ML estimates:

WTeSe (space group Pnnm)
functional: ML-r²SCAN+rVV10
K0: 44.8 GPa

amorphous As23Ge24S53
functional: an ML model of a learned potential
density: 3.10 g/cm3